Machine-learning estimates, not calculations

Formula, Space group, System, Theory, Result
wurtzite zinc oxide, -, "vanadium interstitial migration, net charge 0", ML-estimated HSE06 hybrid DFT, migration barrier 1.07 eV
diamond, -, interstitial As atom in the +1 charge state, ML-HSE06, migration energy 4.45 eV
ZnSe, -, "Ga_i in charge state -1, zinc-blende", ML-r2SCAN, hopping barrier for long-range diffusion 0.84 eV
SiC, F-43m, "Ti migration by the interstitial mechanism, 3C, charge 0", estimated r2SCAN, activation energy for migration 2.24 eV
rock-salt MgO, -, interstitial Cl atom in charge state -1, surrogate r2SCAN, migration energy 1.47 eV
wurtzite GaN, -, "interstitially diffusing S, q = +2", ML-estimated r2SCAN, energy barrier for diffusion (excluding formation) 1.3 eV
GaP, -, "0 state of mobile interstitial Si, zinc-blende", ML-r2SCAN, migration barrier 0.77 eV
monoclinic ZrO2, -, Al interstitial with charge +1, surrogate r2SCAN, migration barrier 2.55 eV